Calculated results with some random noise added

approximate HSE06 predicts that Sr at a Hf site beside Ba substituting for Hf in monoclinic HfO2 (remark: the host may rearrange around Ba_Hf–Sr_Hf(0)) has a ε(0/-2) − E_V of 1.53 eV.